Properties predicted by machine learning for real and hypothetical materials

AsTeBr (space group R3m) | ML-HSE06+D3 | magnetization M 0.000 μ_B/atom